Estimates for ideal, clean interfaces

| Compound | Method | Remark | Ideal work of separation [J m⁻²] |
|---|---|---|---|
| CrB(010) (Cmcm)/AuBr(001) (P42/ncm) | ML-predicted r2SCAN+rVV10 | this method failed a lab check: work of separation | 1.09 |
| SrPd2(100) (Fd-3m)/PrOCl(001) (P4/nmm) | ML-predicted r2SCAN+rVV10 | this method failed a lab check: work of separation | 0.69 |
| LaRh(010) (Cmcm)/In(110) (I4/mmm) | ML-predicted r2SCAN+rVV10 | - | 1.77 |
| P21/c As2Se3(010) on F-43m ScNiSb(110) | ML-predicted r2SCAN+rVV10 | - | 1.21 |
| Li(100) (Im-3m)/KI(100) (Fm-3m) | ML-predicted r2SCAN+rVV10 | this method failed a lab check: work of separation | 0.25 |
| Fm-3m Ag(110) on P-4m2 AlInP2(112) [zincblende (110)] | ML-predicted r2SCAN+rVV10 | this method failed a lab check: work of separation | 1.33 |
| Ni2Si(100) (Pnma)/LuNbO4(010) (C2/c) | ML-predicted r2SCAN+rVV10 | this method failed a lab check: work of separation | 1.24 |
| P-3m1 Zr5Te6(10-10) on P21/m Ir4Si5(001) | ML-predicted r2SCAN+rVV10 | - | 1.94 |
| Sr2Ta2O7(010) (Cmcm)/K2PtCl6(110) (Fm-3m) | ML-predicted r2SCAN+rVV10 | - | 0.3 |
| Ni(111) on Na2O(111) (antifluorite structure) | ML-predicted r2SCAN+rVV10 | this method failed a lab check: a work of adhesion's change between two substrates | 0.64 |
| Fm-3m Ir(100) on P63mc ZnO(11-20) | ML-predicted r2SCAN+rVV10 | this method failed a lab check: work of separation | 2.14 |
| HfSe3(001) (P21/m)/AgScO2(01-12) (R-3m) | ML-predicted r2SCAN+rVV10 | - | 0.4 |
| BaMoO3(100) (Pm-3m)/CoSi(100) (P213) | ML-predicted r2SCAN+rVV10 | - | 1.92 |
| Pb(111)/SnO2(101) interface | ML-predicted r2SCAN+rVV10 | this method failed a lab check: a work of adhesion's change between two substrates | 1.01 |
| Ni2In3(01-11) (P-3m1)/NbRu(101) (P4/mmm) | ML-predicted r2SCAN+rVV10 | - | 3.04 |
| Fd-3m LaNi2(111) on P63/mmc Ta2AlC(0001) | ML-predicted r2SCAN+rVV10 | - | 3.22 |